Learned estimates of DFT results for possibly hypothetical materials:

With ML-r2SCAN, we obtain for Rh4CrTi5 (P4/mmm, #123) an imaginary part of the interband dielectric function at 3 eV of 21.1.
Calculations on Ta6P5K (C2/m, #12) with ML-r2SCAN+rVV10 yield an imaginary part of the interband dielectric function at 3 eV of 13.8.